Estimated by a model fitted to DFT

Task: estimate the estimated r2SCAN result for Sn diffusing interstitially in ZrO2 (#14) (monoclinic, doubly positive).
Answer: migration barrier 2.4 eV

Q: What does surrogate r2SCAN give for Sb migration by the interstitial mechanism in Si (Fd-3m) (diamond-cubic, charge 0)?
A: The migration barrier is 0.75 eV.

Q: What does estimated HSE06 give for Nb diffusing interstitially in Al2O3 (#167) (corundum, net charge +5)?
A: The migration barrier is 4.55 eV.

Task: estimate the surrogate r2SCAN result for diffusion of the In(Hf)-V(Hf) complex in HfO2 (#29) (polar orthorhombic, net charge -5).
Answer: migration barrier 2.41 eV

Q: What does ML-estimated r2SCAN give for Co diffusing interstitially in SiC (#186) (4H, triply positive)?
A: The migration barrier is 3.02 eV.

Q: What does estimated r2SCAN give for vanadium migration by the interstitial mechanism in AlAs (F-43m) (zinc-blende, charge +2)?
A: The migration barrier is 1.69 eV.

Task: estimate the estimated HSE06 result for Mo diffusing interstitially in GeO2 (#136) (rutile, singly positive).
Answer: migration barrier 1.5 eV

Task: estimate the ML-estimated HSE06 result for Pd diffusing interstitially in Y3Al5O12 (#230) (garnet, doubly positive).
Answer: migration barrier 0.99 eV

Q: What does estimated r2SCAN give for Ru diffusing interstitially in Si2N2O (#36) (orthorhombic, triply positive)?
A: The migration barrier is 1.07 eV.

Task: estimate the ML-HSE06 result for Al migration by the interstitial mechanism in HfZrO4 (Pc) (ordered ferroelectric, charge +1).
Answer: migration barrier 2.06 eV

Q: What does ML-predicted HSE06 give for Ar diffusing interstitially in Y2O3 (#206) (bixbyite, net charge 0)?
A: The migration barrier is 1.33 eV.

Q: What does ML-predicted HSE06 give for La migration by the interstitial mechanism in Cu2O (Pn-3m) (cuprite, charge +3)?
A: The migration barrier is 0.72 eV.

Q: What does estimated r2SCAN give for Co migration by the vacancy mechanism in Pt (Fm-3m) (fcc, on Pt's site, paired with a vacancy of Pt)?
A: The migration barrier is 1.24 eV.

Task: estimate the ML-estimated HSE06 result for Ca diffusing interstitially in LiTaO3 (#161) (rhombohedral, doubly positive).
Answer: migration barrier 2.08 eV

Task: estimate the ML-estimated r2SCAN result for Co migration by the interstitial mechanism in CdTe (F-43m) (zinc-blende, charge +1).
Answer: migration barrier 0.49 eV

Task: estimate the ML-predicted r2SCAN result for Zr diffusing interstitially in Sc2O3 (#206) (bixbyite, doubly positive).
Answer: migration barrier 2.11 eV

Task: estimate the ML-predicted r2SCAN result for W migration by the interstitial mechanism in SnO (P4/nmm) (tetragonal, charge +4).
Answer: migration barrier 1.3 eV

Q: What does surrogate r2SCAN give for Cd diffusing interstitially in C (#227) (diamond-cubic, singly positive)?
A: The migration barrier is 2.51 eV.

Q: What does ML-estimated r2SCAN give for diffusion of the Cr(N)-V(N) complex in ZrN (#225) (rock-salt)?
A: The migration barrier is 3.77 eV.

Task: estimate the surrogate r2SCAN result for Ta diffusing interstitially in In2O3 (#206) (bixbyite, net charge +4).
Answer: migration barrier 1.68 eV

Q: What does ML-estimated r2SCAN give for Pd diffusing interstitially in WSe2 (#194) (bulk 2H, net charge 0)?
A: The migration barrier is 1.03 eV.

Q: What does estimated HSE06 give for Se diffusing interstitially in TiO2 (#141) (anatase, doubly positive)?
A: The migration barrier is 1.23 eV.

Task: estimate the surrogate r2SCAN result for diffusion of the Hf(B)-V(B) complex in BAs (#216) (zinc-blende, doubly positive).
Answer: migration barrier 4.06 eV

Task: estimate the ML-r2SCAN result for Mo migration by the interstitial mechanism in BeO (P63mc) (wurtzite, charge +3).
Answer: migration barrier 2.17 eV

Task: estimate the estimated r2SCAN result for Mo diffusing interstitially in Ga2O3 (#12) (β-phase, singly positive).
Answer: migration barrier 0.69 eV

Q: What does ML-estimated r2SCAN give for Zr migration by the interstitial mechanism in GaSb (F-43m) (zinc-blende, charge +1)?
A: The migration barrier is 1.7 eV.

Task: estimate the ML-r2SCAN result for Pt diffusing interstitially in GaP (#216) (zinc-blende, doubly positive).
Answer: migration barrier 1.04 eV

Q: What does ML-predicted r2SCAN give for diffusion of the Hf(Zn)-V(Zn) complex in ZnSe (#216) (zinc-blende, net charge 0)?
A: The migration barrier is 1.6 eV.

Task: estimate the estimated HSE06 result for P diffusing interstitially in AlN (#186) (wurtzite, singly positive).
Answer: migration barrier 1.3 eV

Task: estimate the ML-r2SCAN result for diffusion of the Mn(N)-V(N) complex in TiN (#225) (rock-salt).
Answer: migration barrier 4.24 eV

Task: estimate the ML-predicted HSE06 result for Zr diffusing interstitially in ZnTe (#216) (zinc-blende, net charge 0).
Answer: migration barrier 1.2 eV

Q: What does surrogate r2SCAN give for Ru migration by the vacancy mechanism in TiC (Fm-3m) (rock-salt, on Ti's site, paired with a vacancy of Ti)?
A: The migration barrier is 5.08 eV.